Estimates, from a fitted model

ML-estimated incompressibility [GPa]
S12 W3 Y2 24
Ni2TiO4 180
Mn-Ru compound MnRu2 220
As2 K1 Ru2 44
Sr3V2S8 (strontium vanadium sulfide) 39
Na9Ni2O7 56
Tm2I8O23 41
TaCr2CoO8 (tantalum chromium cobalt oxide) 110